| crystal | theory | electron barrier [eV] |
|---|---|---|
| film of W(110) on ThO$_2$(111) | ML-r²SCAN+rVV10 with HSE06 band edges | 2.04 |
| Cu(001) on NaTaO3(120) (orthorhombic perovskite structure) | ML-r²SCAN+rVV10 with HSE06 band edges | 0.11 |